Surrogate-model predictions

compound; method; remark; result
cubic Na (110) with a hexagonal ScTe (101̄1) overlayer; ML-predicted r²SCAN+rVV10; -; work of separation (WoS) 0.69 J/m^2
tetragonal Hf₅Te₄ (110) with a cubic HoRh (100) overlayer; ML-predicted r²SCAN+rVV10; -; work of separation (WoS) 2.38 J/m^2
cubic ZnSe (110) with a cubic PtP₂ (100) overlayer; ML-predicted r²SCAN+rVV10; -; work of separation (WoS) 0.91 J/m^2
trigonal SrMg₂N₂ (0001) with a hexagonal MgB₂ (0001) overlayer; ML-predicted r²SCAN+rVV10; this method failed a lab check: work of separation; work of separation (WoS) 2.81 J/m^2
Fm-3m Rh(100) on Pmmn Cu3Al(001); ML-predicted r²SCAN+rVV10; -; work of separation (WoS) 4.23 J/m^2
P-3m1 ZrTe2(0001) on P42/nmc Nb4O5(101); ML-predicted r²SCAN+rVV10; -; work of separation (WoS) 1.17 J/m^2
hexagonal AlN (0001)B with a cubic NdHg (111) overlayer; ML-predicted r²SCAN+rVV10; this method failed a lab check: work of separation; work of separation (WoS) 2.64 J/m^2
cubic ScB₁₂ (111) with a trigonal V₆C₅ (0001) overlayer; ML-predicted r²SCAN+rVV10; -; work of separation (WoS) 5.92 J/m^2
hexagonal MoP (0001) with a rhombohedral PdCoO₂ (011̄2) overlayer; ML-predicted r²SCAN+rVV10; -; work of separation (WoS) 3.57 J/m^2
cubic AlP (110) with a cubic BaMoO₃ (110) overlayer; ML-predicted r²SCAN+rVV10; this method failed a lab check: work of separation; work of separation (WoS) 1.77 J/m^2
cubic Y₂C₃ (110) with a cubic Co (111) overlayer; ML-predicted r²SCAN+rVV10; -; work of separation (WoS) 2.4 J/m^2
monoclinic SrBi₂O₄ (100) with an orthorhombic Ag₂SiO₃ (011) overlayer; ML-predicted r²SCAN+rVV10; -; work of separation (WoS) 0.82 J/m^2
CuAu (101) bonded to Sc-terminated aluminium diboride-type ScB₂ (112̄1); ML-predicted r²SCAN+rVV10; this method has passed no lab check, and failed one on pairs that react; interfacial cleavage energy 2.38 J/m^2
cubic CuI (111)A with a cubic Pd (111) overlayer; ML-predicted r²SCAN+rVV10; this method failed a lab check: work of separation; work of separation (WoS) 1.2 J/m^2
cubic Al (110) with a hexagonal RhTe (101̄1) overlayer; ML-predicted r²SCAN+rVV10; -; work of separation (WoS) 2.78 J/m^2
Hf (0001) bonded to V-terminated aluminium diboride-type VB₂ (0001); ML-predicted r²SCAN+rVV10; this method has passed no lab check, and failed one on pairs that react; interfacial cleavage energy 4.72 J/m^2
orthorhombic FeSe₂ (101) with a cubic GaAs (110) overlayer; ML-predicted r²SCAN+rVV10; -; work of separation (WoS) 0.8 J/m^2
cubic K (110) with a tetragonal NbP (103) overlayer; ML-predicted r²SCAN+rVV10; -; work of separation (WoS) 1.04 J/m^2
Pm-3m TmAu(110) on P42/nmc HfO2(001); ML-predicted r²SCAN+rVV10; this method failed a lab check: work of separation; work of separation (WoS) 1.82 J/m^2
cubic ZrW₂ (100) with a cubic PdGa (100) overlayer; ML-predicted r²SCAN+rVV10; -; work of separation (WoS) 3.77 J/m^2
cubic KBr (100) with a tetragonal BaTe₂ (112) overlayer; ML-predicted r²SCAN+rVV10; -; work of separation (WoS) 0.29 J/m^2
cubic TbHg (100) with a hexagonal YbSi₂ (101̄1) overlayer; ML-predicted r²SCAN+rVV10; -; work of separation (WoS) 2.3 J/m^2
rhombohedral KPrS₂ (0001) with a cubic LiZn (111) overlayer; ML-predicted r²SCAN+rVV10; this method failed a lab check: work of separation; work of separation (WoS) 0.57 J/m^2
cubic Al (100) with a hexagonal ZrTe (101̄1) overlayer; ML-predicted r²SCAN+rVV10; -; work of separation (WoS) 2.08 J/m^2
P21/m Ir4Si5(001) on C2/m Al2O3(100); ML-predicted r²SCAN+rVV10; this method failed a lab check: work of separation; work of separation (WoS) 0.55 J/m^2
orthorhombic LaLuO₃ (001) with a cubic LuPd (110) overlayer; ML-predicted r²SCAN+rVV10; this method failed a lab check: work of separation; work of separation (WoS) 2.15 J/m^2
hexagonal Ti₂GaC (0001) with a cubic Au (100) overlayer; ML-predicted r²SCAN+rVV10; -; work of separation (WoS) 4.39 J/m^2
tetragonal MnO₂ (110) with an orthorhombic Rh₂S₃ (001) overlayer; ML-predicted r²SCAN+rVV10; -; work of separation (WoS) 1.33 J/m^2
tetragonal TbPO₄ (100) with a trigonal Hf₂N₂S (0001) overlayer; ML-predicted r²SCAN+rVV10; -; work of separation (WoS) 1.19 J/m^2
tetragonal CdSnP₂ (110) with a hexagonal SrCuAs (101̄2) overlayer; ML-predicted r²SCAN+rVV10; -; work of separation (WoS) 1.31 J/m^2
I41/amd Mo2N(001) on P-6m2 NbN(10-10); ML-predicted r²SCAN+rVV10; -; work of separation (WoS) 4.12 J/m^2
tetragonal AgInSe₂ (101) with a tetragonal NbPd₃ (112) overlayer; ML-predicted r²SCAN+rVV10; this method failed a lab check: work of separation; work of separation (WoS) 1.96 J/m^2